Surrogate-model predictions

θ-Al2O3 (space group C2/m), Cu–vacancy pair moving on the Al sublattice, net charge -4 by ML-DFT-r2SCAN => migration barrier 2.39 eV